A (010)-oriented surface of Gd₃YTa₁₂O₃₆ in No. 8 was studied in ML-r2SCAN, where its VBM depth below vacuum equals 6.74 eV. A (100)-oriented surface of BiSb₂Te in No. 123 was studied in ML-r2SCAN, where its r²SCAN adsorption energy of F equals -0.38 eV. Li3Ga4BiTe7Se2 in Pmm2 was studied in ML-HSE06 with spin-orbit coupling where it matters, averaged at 300 K, over all directions, where its ⟨m_h*⟩ (HSE06) equals 0.46 m_e. Ba₂MoO₅ in No. 62 was studied in ML-HSE06, where its predicted band gap equals 3.71 eV. A dilute Ni solute in iridium in No. 225 was studied in ML-r2SCAN, where its ΔH_sol (elemental solute reference) equals 0.22 eV. Within ML-r2SCAN, Lu and O on each other's sites in Lu₃O₄ in No. 14 (charge: 0) is found to have a formation energy of a close antisite pair of 8.88 eV. I4/mmm Cs2HgO2(001) on P-4m2 InGaAs2(100) [zincblende (110)] was studied in ML-r2SCAN+rVV10 with HSE06 band edges, where its valence-band edge of Cs₂HgO₂ above that of InGaAs₂ equals 0.22 eV. Within ML-r2SCAN+rVV10, a (101)-oriented surface of HfSi₃S₈ in No. 4 is found to have an E_surf of 0.28 J/m². amorphous Ta73Sc27 oxide was studied in ML-r2SCAN with HSE06's shift (remark: a learned potential made the glass; this method failed a lab check), where its predicted Tauc band gap equals 4.77 eV. Within ML-r2SCAN+rVV10 with HSE06 band edges, 1L-PtTe₂/Mo(100) (remark: this method failed a lab check) is found to have a Schottky barrier height for electrons of 1.16 eV. Within ML-r2SCAN+rVV10, glassy Si₂₁.₉B₇.₃Ba₄.₄Y₂.₉O₆₃.₅ (remark: a learned potential made the glass) is found to have a Young's modulus of 54 GPa. Within ML-r2SCAN, amorphous SiO2/HfO2 with an oxide layer of Sc (remark: a learned potential made the glass; this method failed a lab check; the HfO2 is largely crystalline) is found to have a ΔVt of -0.118 V. Within ML-HSE06 + spin-orbit coupling, Al₀.₃₇₅Ga₀.₆₂₅As₀.₈₁₂₅P₀.₁₈₇₅/Al₀.₀₆₂₅Ga₀.₉₃₇₅As₀.₆₂₅P₀.₃₇₅, strained to In₀.₈₁₂₅Ga₀.₁₈₇₅P (001) (remark: this method failed a lab check) is found to have a valence-band edge of Al₀.₃₇₅Ga₀.₆₂₅As₀.₈₁₂₅P₀.₁₈₇₅ above that of Al₀.₀₆₂₅Ga₀.₉₃₇₅As₀.₆₂₅P₀.₃₇₅ of -0.14 eV. Within ML-r2SCAN, a neutral O vacancy in Sr2TiO4 in I4/mmm (O-rich) is found to have a formation energy E_f of 5.38 eV. glassy GeSiSe (atomic ratio Ge:Si:Se = 14:8:78) was studied in an ML model of a learned potential, where its volumetric mass density equals 3.73 g/cm3. A V_Cd center in SrHgCd₂S₄ in No. 121 (in the growth that favours it most) was studied in ML-r2SCAN+rVV10 with HSE06 band edges (remark: further charges may be stable), where its formation energy ΔE_f with the Fermi level at the center of the bandgap equals 1.81 eV. Within ML-r2SCAN+rVV10, face-centered cubic Al(100) deposited on trigonal CaO₂H₂(0001) (remark: this method failed a lab check) is found to have a work of interfacial separation of 0.29 J/m². A neutral V_Co center in Sn₂Co₅Al in No. 123 (Co-rich) was studied in ML-r2SCAN, where its formation energy E_f equals 0.12 eV. Within ML-r2SCAN+D3, glassy GeSiAsTeSe (atomic ratio Ge:Si:As:Te:Se = 37:9:28:19:7) (remark: a learned potential made the glass) is found to have an energy of formation per atom of 0.04 eV per atom. Within ML-r2SCAN on a learned potential's paths, S vacancy (V_S) diffusion in NaMnTiS₄ in No. 10 (path: the easiest) is found to have a migration energy of 0.74 eV. Within ML-r2SCAN+rVV10, ZnGe₂ in No. 63 is found to have a heat of formation of 0.14 eV per atom. Within ML-r2SCAN, Li₄CdSe₃ in No. 166 is found to have a predicted band gap of 2.28 eV. Within ML-r2SCAN+rVV10, a (100)-oriented surface of CsAuI₃ in No. 139 (from the bulk band edges) is found to have a VBM depth below vacuum of 5.86 eV. The (0001) surface of Li6Ga5N7 in R3m was studied in ML-r2SCAN, where its VBM depth below vacuum equals 3.18 eV. trigonal Co₂AlSi₂(011̄1)/rhombohedral SrZrN₂(101̄4) was studied in ML-r2SCAN+rVV10 with HSE06 band edges (remark: this method failed a lab check), where its Schottky barrier height for electrons equals -0.19 eV. SiGe(110) covered by Y₃Si₅ was studied in ML-r2SCAN, where its interfacial energy γ equals 0.62 J/m². Ba₀.₅Sr₀.₅Hf₀.₂₅Sn₀.₇₅O₃/SrTiO₃, strained to KTaO₃ (001) was studied in an ML model of a dielectric-dependent hybrid + spin-orbit coupling (remark: this method failed a lab check), where its valence-band edge of Ba₀.₅Sr₀.₅Hf₀.₂₅Sn₀.₇₅O₃ above that of SrTiO₃ equals -0.91 eV. Within ML-r2SCAN+rVV10, Rb₂Ba₃BeB₆Se₁₄ in No. 72 is found to have a shear modulus of 12.1 GPa. the loellingite FeAs₂(101)/tetragonal SrMoO₄(101) interface was studied in ML-r2SCAN+rVV10 with HSE06 band edges, where its valence-band edge of FeAs₂ above that of SrMoO₄ equals 3.33 eV. Within ML-r2SCAN, a (110)-oriented surface of Sr₄ZnO₅ in No. 79 is found to have an E_surf of 0.66 J/m². Ga₂AsSb(001) covered by Ti₃Pd₅ was studied in ML-r2SCAN with HSE06 band edges (remark: this method failed a lab check), where its Schottky barrier height for electrons equals 0.12 eV. InHO in No. 216 was studied in ML-r2SCAN, where its predicted band gap equals 1.62 eV.